Estimates from a network trained on simulations for materials that may not exist:

Crystal & Symmetry & Theory & Result \\
\hline
trigonal Ca3NbAl2C2 & P3m1 & ML-DFT (r2SCAN) & crystal density 2.83 g/cm3 \\
TlFeTe2 & C2/m & ML-r2SCAN+rVV10 and r2SCAN & conduction-band polaron mass 1.14 m_0 \\
tetragonal Sc2Ru5Zr4Ni2Sb7 & I-4m2 & ML-DFT-PBEsol & J_s 0.021 T \\
monoclinic RbPb2PuBr8 & P2/m & ML-r2SCAN+rVV10 & estimated min. direct gap 1.12 eV \\